Q: What does ML-DFT-r2SCAN give for monoclinic Sr2Te2O5 (Pm, monoclinic)?
A: The formation energy is -2.05 eV atom⁻¹.

Q: What does ML-r2SCAN+rVV10 give for tetragonal RbGeBr2Cl (P4/mmm, tetragonal)?
A: The me* is 0.181 mₑ.